Surrogate-model predictions

cubic BAs, As_B-Ga_B complex
functional: surrogate HSE06
remark: shallow levels aren't counted
(+1/0) level measured from the valence band maximum: 1.24 eV

Si3N4, interstitial Zn, q = 0, β-phase
functional: estimated r2SCAN
kinetic barrier to long-range diffusion: 0.1 eV

zinc-blende SiGe, extra, interstitial F atom paired with interstitial N, an ordered alloy
functional: ML-predicted HSE06
remark: shallow levels aren't counted
depth of the 0/-2 level below the CBM: 0.12 eV

bulk 2H-WS2, B occupying one W site adjacent to an interstitial Cl atom
functional: ML-estimated HSE06
remark: shallow levels aren't counted
-1/-2 level relative to the VBM: 0.93 eV

ZrO2, +4 state of interstitial Sn, tetragonal
functional: ML-predicted r2SCAN
rate-limiting migration barrier: 2.66 eV

rutile SnO2, Re_Sn substitutional defect adjacent to the Cu interstitial
functional: ML-HSE06
remark: shallow levels aren't counted
transition level above valence band (+4/+3): 1.24 eV

ZnTe [F-43m], carbon hopping via vacancies, zinc-blende, on Te's site, paired with a vacancy of Te, charge 0
functional: ML-predicted r2SCAN
migration barrier: 1.89 eV

theta-Al2O3, C-on-Al substitution next to a single Na interstitial
functional: estimated HSE06
pair binding energy for a Fermi level at the conduction band's bottom: 2.86 eV

Cu2O [Pn-3m], P migration by the interstitial mechanism, cuprite, charge +5
functional: surrogate HSE06
migration barrier: 1.39 eV

hexagonal BN, hydrogen atom at an interstitial site beside indium at a boron site
functional: ML-predicted HSE06
binding energy (positive if they attract) (between neutral defects): 1.52 eV

3C-SiC, complex of Zn on the C site and a Li atom at an interstitial site
functional: estimated HSE06
binding energy (positive if they attract) (Zn_C(+1) + Li_i(+1) → Zn_C–Li_i(+2)): 0.23 eV

Si, Si-site Ta with an adjacent Si vacancy, q = 0, diamond-cubic
functional: ML-estimated r2SCAN
rate-limiting migration barrier: 2.16 eV